# Predictions of a model fitted to DFT for real and hypothetical materials (not simulated directly)

| Crystal | Symmetry | Case | Functional | Solution energy E_sol (elemental solute reference) [eV] |
|---|---|---|---|---|
| Sc | P63/mmc | dilute Al solute | ML-r²SCAN | -1.02 |